1. Ga$_{0.75}$In$_{0.25}$Sb/In$_{0.1875}$Al$_{0.5}$Ga$_{0.3125}$P heterostructure, pseudomorphic on AlAs$_{0.6875}$P$_{0.3125}$(001): ML-HSE06 + spin-orbit coupling (remark: this method failed a lab check) electron barrier from the first layer into the second 0.1 eV
2. Al$_{0.1875}$In$_{0.8125}$As/In$_{0.125}$Al$_{0.3125}$Ga$_{0.5625}$As heterostructure, pseudomorphic on In$_{0.25}$Ga$_{0.75}$As(001): ML-HSE06 + spin-orbit coupling (remark: this method failed a lab check) electron barrier from the first layer into the second 0.4 eV
3. ErAl2 (P63/mmc): ML-r²SCAN resistivity at 300 K 36 μΩ cm
4. Sb in Ru at 400 K: ML-r²SCAN free energy of segregation to grain boundaries -0.8 eV
5. Ca$_{2}$Al$_{2}$Zr$_{2}$O$_{9}$ (Pbcn), Zr$_{Ca}$: ML-HSE (remark: further charges may be stable) transition level above valence band (0/-1) 5.7 eV
6. Fm-3m Pt(111) on I-42m Cu2HgSiTe4(001): ML-r²SCAN+rVV10 with HSE06 band edges (remark: this method failed a lab check) electron barrier 0.3 eV
7. K2ZrI4Cl2 (C2/m): ML-r²SCAN+rVV10 bulk modulus 13 GPa
8. As1 Ga1 O14 Se1 W7 (C2/m), at 300 K: ML-r²SCAN+rVV10 isotopically pure lattice thermal conductivity 9 W/(m K)